Surrogate-model predictions for real and hypothetical materials (not first-principles results)

ML-r²SCAN run on orthorhombic Al₃CdSb₅ (space group Pna2₁) finished: r2SCAN high-frequency relative permittivity = 13
ML-r²SCAN run on Ca3Pt(OH)6F2 (space group C2/m) finished: r2SCAN high-frequency relative permittivity = 3.0
ML-r²SCAN run on monoclinic UCaPb₂O₆ (space group P2₁/m) finished: optical permittivity ε_opt = 5.2
ML-HSE run on triclinic CsAsBrF₃ (space group P1̄) finished: optical permittivity ε_opt = 2.5
ML-HSE run on triclinic CuVSr₃B₂O₉ (space group P1) finished: optical permittivity ε_opt = 3.3
ML-r2SCAN+U run on orthorhombic W₃Bi₄O₁₅ (space group Ima2) finished: optical permittivity ε_opt = 5.6
ML-r2SCAN and r2SCAN+rVV10 run on tetragonal Hg₂Cd₄Zn₃MgTe₁₀ (space group I4̄) finished: optical permittivity ε_opt = 8
ML-HSE run on tetragonal KSb₂I₂F₁₃ (space group I4̄) finished: optical permittivity ε_opt = 2.3
ML-HSE run on monoclinic NaN₂H₆Br (space group C2/c) finished: optical permittivity ε_opt = 2.4
ML-PBEsol+U run on ZnCoGe2O6 (space group P-1) finished: optical permittivity ε_opt = 4.0
ML-HSE06, on the structure from r2SCAN+U run on Ba9Sr3La4Fe8O30 (space group P1) finished: optical permittivity ε_opt = 4.1
ML-HSE06, on the structure from r2SCAN+U run on triclinic Mn₃CaBaP₂O₁₄ (space group P1̄) finished: optical permittivity ε_opt = 4.2